Approximate values from a learned model for possibly hypothetical materials (not first-principles results)

amorphous Al55Si30Mg15 oxide; an ML model of a learned potential; density (d): 2.67 g/cc